Neural-network predictions for possibly hypothetical materials (not first-principles results):

I41md NbP(001) on Fd-3m MgAl2O4(110) / ML-r2SCAN+rVV10 with HSE06 band edges (remark: this method failed a lab check) / electron barrier height: 3.0 eV
rhombohedral LaCuO2 (01-12) with a hexagonal YSi2 (10-10) overlayer / ML-r2SCAN+rVV10 with HSE06 band edges (remark: this method failed a lab check) / electron barrier height: 1.4 eV
tetragonal SrHCl (001) with a body-centered cubic Nb (110) overlayer / ML-r2SCAN+rVV10 with HSE06 band edges (remark: this method failed a lab check) / electron barrier height: 1.3 eV
hexagonal BaAgSb (10-10) with a face-centered cubic Au (111) overlayer / ML-r2SCAN+rVV10 with HSE06 band edges (remark: this method failed a lab check) / electron barrier height: 0.6 eV
P42/mnm MoO2(100) on Fm-3m MgO(100) / ML-r2SCAN+rVV10 with HSE06 band edges (remark: this method failed a lab check) / electron barrier height: 5.2 eV
orthorhombic SrZrO3 (001) with an orthorhombic BiTi8O7 (010) overlayer / ML-r2SCAN+rVV10 with HSE06 band edges (remark: this method failed a lab check) / electron barrier height: 0.8 eV
α-Bi2Ti4O11 (100) with a cubic FeCo (110) overlayer / ML-r2SCAN+rVV10 with HSE06 band edges (remark: this method failed a lab check) / electron barrier height: 0.7 eV
cubic CoAl2O4 (100) with a cubic CoGa (110) overlayer / ML-r2SCAN+rVV10 with HSE06 band edges (remark: this method failed a lab check) / electron barrier height: 2.9 eV
Fm-3m Ag(111) on R-3m KLaTe2(0001) / ML-r2SCAN+rVV10 with HSE06 band edges (remark: this method failed a lab check) / electron barrier height: 2.0 eV
cubic MgAl2O4 (100) with a tetragonal TaAs (001) overlayer / ML-r2SCAN+rVV10 with HSE06 band edges (remark: this method failed a lab check) / electron barrier height: 2.7 eV
monoclinic Bi2O3 (010) with an α-Co2Si (001) overlayer / ML-r2SCAN+rVV10 with HSE06 band edges (remark: this method failed a lab check) / electron barrier height: 1.1 eV
Imm2 Cu2GeTe3(010) on Pnnm RuAs2(010), fit 2 / ML-r2SCAN+rVV10 with HSE06 band edges (remark: this method failed a lab check) / electron barrier height: 0.1 eV